# ML estimates

We ran ML-r2SCAN+rVV10 with HSE06 band edges on Sn on As's site in As2Te3 (C2/m) (remark: further charges may be stable) and found that its (1+/0) CTL above the VBM is 0.44 eV. When amorphous Sb66Y34 oxynitride with 37% N is calculated with an ML model of a learned potential, the mass density ρ$_{m}$ is 5.22 g/cc.